Calculated results with some random noise added

monoclinic HfO2 [P21/c], Sc on Hf's site next to Sc on Hf's site by approximate HSE06 -> binding energy (positive if they attract) (Sc_Hf(-1) + Sc_Hf(-1) → Sc_Hf–Sc_Hf(-2)) -0.07 eV
alpha-Al2O3, F on O's site next to Zn on Al's site by approximate HSE06 -> binding energy (positive if they attract) (F_O(+1) + Zn_Al(0) → F_O–Zn_Al(+1)) 0.55 eV
silicon, single Al atom replacing Si as a nearest neighbour of a vacant Si site by approximate HSE06 -> neutral-state association energy 1.77 eV